crystal & symmetry & case & theory & isotopically pure κph [W/mK] \\
\hline
BiRbIF3 & C2/m & at T = 300 K & ML-r2SCAN & 0.68 \\